Learned estimates of DFT results for real and hypothetical materials (not first-principles results).

HfPd3Zn2(001) surface [No. 12] by ML-r²SCAN -> electron work function 4.43 eV